Surrogate-model predictions

Crystal & Symmetry & Case & Functional & Remark & Result \\
\hline
InP & - & Ru on interstitial sites carrying total charge +4, zinc-blende & estimated HSE06 & - & long-range migration barrier 2.05 eV \\
zircon-type HfSiO4 & - & Ag_Si-W_Hf complex & ML-estimated HSE06 & - & binding energy (attraction positive) for Ag_Si(0) + W_Hf(+2) → Ag_Si–W_Hf(+2) 0.57 eV \\
wurtzite GaN & P63mc & first-neighbour pair formed by one Br atom in place of a host N atom and Mn substituting for Ga & ML-HSE06 & shallow levels aren't counted & +2/+1 thermodynamic level (from VBM) 0.76 eV \\
silicon & - & complex of an interstitial Cl atom and interstitial Ni at nearest-neighbour separation & ML-HSE06 & - & neutral complex dissociation energy 0.32 eV \\
cuprite Cu2O & - & interstitially diffusing Ta in the +5 charge state & estimated HSE06 & - & kinetic barrier to long-range diffusion 1.43 eV \\
germanium & - & nearest-neighbor pair of K in place of one Ge atom and a Be_Ge substitution & surrogate HSE06 & - & binding energy for Be_Ge(-2) + K_Ge(+1) + h⁺ → Be_Ge–K_Ge(0) 1.62 eV \\
zinc-blende ZnSe & F-43m & F atom occupying a Se site paired with a Fe_i interstitial & ML-estimated HSE06 & - & neutral binding energy 0.89 eV \\
α-quartz SiO2 & - & Ga on the Si site paired with a Zn_Si substitution & ML-HSE06 & - & binding energy (positive if they attract) (Fermi level at mid-gap) -1.41 eV \\
baddeleyite-type HfO2 & - & interstitial Co next to interstitial O & estimated HSE06 & - & binding energy for Co_i(+3) + O_i(0) → Co_i–O_i(+3) 0.34 eV \\
4H-SiC & - & substitutional As on the C site and a single Na atom replacing C on neighbouring sites & ML-predicted HSE06 & shallow levels aren't counted & ε(+3/+2) above the valence band maximum 0.4 eV \\
beta-Si3N4 & - & As substituting for N as a nearest neighbour of the Y_Si substitutional defect & ML-estimated HSE06 & - & defect-pair binding energy for As_N(+2) + Y_Si(0) → As_N–Y_Si(+2) 2.39 eV \\
tetragonal ZrO2 & - & Mo interstitial, q = +2 & surrogate HSE06 & - & hopping barrier for long-range diffusion 2.22 eV \\
In0.5Ga0.5As, with In and Ga in alternate (001) planes (the real alloy is mostly random) & - & interstitial Ga atom directly beside a single W atom replacing Ga & ML-estimated HSE06 & shallow levels aren't counted & ε(+2/+1) measured down from the conduction band edge 0.2 eV \\
HfZrO4 & Pc & Ti in place of one Zr atom beside Ba at a Zr site, an ordered alloy & ML-predicted HSE06 & - & pair binding energy for a Fermi level at mid-gap 0.48 eV \\
bixbyite Sc2O3 & - & one P atom in place of a host O atom as a nearest neighbour of S substituting for O & ML-estimated HSE06 & - & binding energy for E_F pinned at the conduction band's bottom 0.32 eV \\
bixbyite In2O3 & - & Cl on O's site next to La on In's site & ML-estimated HSE06 & - & binding energy of the complex formed via Cl_O(+1) + La_In(0) → Cl_O–La_In(+1) -0.02 eV \\